Estimated by a model fitted to DFT

ML-predicted HSE06 run on 4H-SiC, N_C substitutional defect in the first coordination shell of the Cl_C substitutional defect finished: energy gain upon Cl_C(+1) + N_C(+1) → Cl_C–N_C(+2) = -0.07 eV